Surrogate-model predictions

P-62m TaN(11-20)/C2/c Ba₂ZnO₃(001) stack by estimated r²SCAN+rVV10 (remark: this method failed a lab check: work of separation) → interfacial work of separation 1.89 J m-2